Estimated by a model fitted to DFT

We ran estimated HSE06 on the (Mg<sub>Sc</sub> + Li<sub>Sc</sub>) complex in C-type Sc<sub>2</sub>O<sub>3</sub> and found that its binding energy (positive if bound) for Li<sub>Sc</sub>′′ + Mg<sub>Sc</sub>′ -> (Li<sub>Sc</sub>-Mg<sub>Sc</sub>)′′′ is -0.41 eV. When the (S<sub>C</sub> + P<sub>Si</sub>) complex in 3C-SiC is calculated with surrogate HSE06 (remark: shallow levels aren't counted), the trap depth E<sub>c</sub> − E<sub>t</sub> (+2/+1) is 0.64 eV. We ran ML-predicted HSE06 on the (Be<sub>i</sub> + Se<sub>N</sub>) complex in GaN (remark: shallow levels aren't counted) and found that its trap level E<sub>t</sub> − E<sub>v</sub> (+3/+1) is 2.83 eV. We ran ML-predicted HSE06 on the (Ni<sub>i</sub> + Sr<sub>Hf</sub>) complex in monoclinic HfO<sub>2</sub> in P2<sub>1</sub>/c (remark: shallow levels aren't counted) and found that its trap level E<sub>t</sub> − E<sub>v</sub> (-1/-2) is 3.76 eV. When the (H<sub>i</sub> + In<sub>Zr</sub>) complex in m-ZrO<sub>2</sub> is calculated with estimated HSE06, the binding energy (positive if bound) for Fermi energy at the conduction band edge is -0.08 eV. We ran estimated HSE06 on the (C<sub>i</sub> + Sr<sub>B</sub>) complex in h-BN in P6<sub>3</sub>/mmc and found that its binding energy (positive if bound) for Sr<sub>B</sub><sup>×</sup> + C<sub>i</sub><sup>•</sup> -> (Sr<sub>B</sub>-C<sub>i</sub>)<sup>•</sup> is 3.04 eV. We ran estimated HSE06 on the (O<sub>Al</sub> + Cl<sub>O</sub>) complex in θ-Al<sub>2</sub>O<sub>3</sub> and found that its binding energy (positive if bound) for Cl<sub>O</sub><sup>•</sup> + O<sub>Al</sub><sup>×</sup> -> (Cl<sub>O</sub>-O<sub>Al</sub>)<sup>•</sup> is 1.74 eV. When C migration by the interstitial mechanism in La2O3 in P-3m1 (hexagonal, charge +2) is calculated with surrogate HSE06, the migration barrier is 1.39 eV. We ran ML-HSE06 on the (Zr<sub>Si</sub> + Ge<sub>Si</sub>) complex in β-Si<sub>3</sub>N<sub>4</sub> in P6<sub>3</sub>/m and found that its binding energy (positive if bound) for Ge<sub>Si</sub><sup>×</sup> + Zr<sub>Si</sub><sup>×</sup> -> (Ge<sub>Si</sub>-Zr<sub>Si</sub>)<sup>×</sup> is -0.05 eV. When the (Hf<sub>In</sub> + Al<sub>Zn</sub>) complex in InGaZnO<sub>4</sub> in P2/m (ordered alloy phase) is calculated with surrogate HSE06, the binding energy (positive if bound) for Al<sub>Zn</sub><sup>•</sup> + Hf<sub>In</sub><sup>•</sup> -> (Al<sub>Zn</sub>-Hf<sub>In</sub>)<sup>••</sup> is -0.19 eV. We ran ML-estimated HSE06 on Mg on Si's site next to interstitial N in α-quartz SiO2 in P3221 (remark: shallow levels aren't counted) and found that its trap level E<sub>t</sub> − E<sub>v</sub> (-2/-3) is 5.88 eV. When the (O<sub>Zr</sub> + La<sub>Hf</sub>) complex in ordered Hf<sub>0.5</sub>Zr<sub>0.5</sub>O<sub>2</sub> in Pc (ordered alloy phase) is calculated with ML-HSE06, the binding energy (positive if bound) for Fermi energy at mid-gap is 0.92 eV.